## Sr2La2Ga2Pt [P-1], (001) surface
ML-r²SCAN results
surface formation energy: 0.55 J m⁻²

## Mn2Cu6AgPd4Au3 [I4/mmm]
ML-r²SCAN results
predicted Eg: 0.00 eV

## ScNiGa2/ZnS (110) interface
ML-r²SCAN results
interfacial energy: 0.02 J m⁻²

## GaSb (110) (F-43m) on top of GaAs (110) (F-43m)
ML-r2SCAN+rVV10 with HSE06 band edges results
valence band step from GaAs to GaSb: 0.40 eV

## Zn(0001) on SrO(001) (rock salt structure)
ML-r2SCAN+rVV10 results
remark: this method failed a lab check
ideal work of separation: 0.81 J m⁻²

## magnesium selenide (MgSe) [R-3m, rhombohedral]
ML-r2SCAN+rVV10 results
shear modulus G: 21.9 GPa

## Y4Pt3Sn [Pmm2], (110) surface
ML-RPBE results
E_ads(H) from RPBE: -0.52 eV

## Rh2MnPd [Fm-3m, cubic], (111) surface plane
ML-r²SCAN results
WF: 4.55 eV

## Ac2S6O21 [P-1]
ML-r²SCAN results
remark: without LO-TO splitting
maximum zone-center phonon frequency (no LO-TO splitting): 1379 cm⁻¹

## TaGe2 (0001) (P6222)/MgO (100) (Fm-3m) Schottky contact, lattice match 2
ML-r2SCAN+rVV10 with HSE06 band edges results
remark: this method failed a lab check
Schottky barrier Φn: 3.04 eV

## LiMgSn2Ta3WO16 [P-421m, tetragonal]
ML-r2SCANh results
ε∞: 4.29

## Li2S (111) (Fm-3m) on top of BeTe (110) (F-43m)
ML-r2SCAN+rVV10 with HSE06 band edges results
valence band step from BeTe to Li2S: 0.06 eV

## LiMgCd2ZnAlS6 [P1, triclinic], calculated at 300 K
ML-r²SCAN results
lattice thermal conductivity without isotope scattering: 6.3 W/mK

## Pr3CF5 [C2/c, monoclinic]
ML-r²SCAN results
electron effective mass: 1.76 m_0

## Y4Fe3Ge16 [P4/mmm], (110) surface
ML-r²SCAN results
surface formation energy: 0.99 J m⁻²

## In2O3–SnO2–Ga2O3 glass (55.9 mol% In2O3, 30.5 mol% SnO2, 13.6 mol% Ga2O3)
ML-r2SCAN+rVV10 results
remark: a learned potential made the glass
density ρ: 6.62 g cm⁻³

## ZnGaON [P3m1, trigonal]
ML-r²SCAN results
shear modulus G: 76 GPa

## ZrSi2 (010) (Cmcm)/RbYS2 (10-14) (R-3m) Schottky contact
ML-r2SCAN+rVV10 with HSE06 band edges results
remark: this method failed a lab check
Schottky barrier Φn: 0.62 eV

## Fe5Cr(PO4)6 [R3, rhombohedral], (2-1-13) surface plane
ML-r2SCAN+U+rVV10 results
surface formation energy: 1.01 J m⁻²

## Zr15WO9N16 [P1]
ML-r²SCAN results
remark: without LO-TO splitting
maximum zone-center phonon frequency (no LO-TO splitting): 814 cm⁻¹

## Sr5SeTe4 [C2/m], Cl on Te's site
ML-r2SCAN with HSE06 band edges results
remark: further charges may be stable
(+1/0) level relative to the valence band maximum: 2.47 eV

## GaCa/amorphous HfO2
ML-r²SCAN results
remark: a learned potential made the glass; this method failed a lab check
effective gate work function φm,eff: 3.24 eV

## PtSn (10-10) (P63/mmc) on top of BaWO4 (001) (I41/a)
ML-r2SCAN+rVV10 results
remark: this method failed a lab check
ideal work of separation: 0.44 J m⁻²

## Li2RhSe3 [P-1, triclinic]
ML-HSE06 results
predicted Eg: 0.84 eV